crystal & space group & method & remark & result \\
\hline
2L-Pt$_2$TlSe$_3$ & - & ML-r²SCAN+rVV10 & this method failed a lab check & interfacial work of separation 0.478 J/m2 \\
Mg(ClS$_4$)$_2$·4H$_2$O & P$\bar{1}$, #2 & ML-r²SCAN+rVV10 & - & m$_h$ 6.6 m_e \\